Surrogate-model predictions

crystal; theory; remark; interfacial work of separation [J/m²]
VN(100)/TiO(201) interface; surrogate r²SCAN+rVV10; -; 2.62
I-42d CuInSe2(110) on F-43m BeTe(110); surrogate r²SCAN+rVV10; -; 1.15
LaH2(111)/WB2(0001) interface; surrogate r²SCAN+rVV10; -; 2.82
Y2BiO2(103)/Sc2Si2O7(110) interface; surrogate r²SCAN+rVV10; this method failed a lab check: work of separation; 1.05
Ru(0001)/YGe3(010) interface; surrogate r²SCAN+rVV10; -; 4.15
P63/mcm Zr5Si3(10-11) on C2/m Pt3Si(10-1); surrogate r²SCAN+rVV10; -; 4.32
V3Sb(100)/ZnAl2Se4(100) interface; surrogate r²SCAN+rVV10; this method failed a lab check: work of separation; 1.56
Al(110)/Nb3S4(11-20) interface; surrogate r²SCAN+rVV10; -; 1.16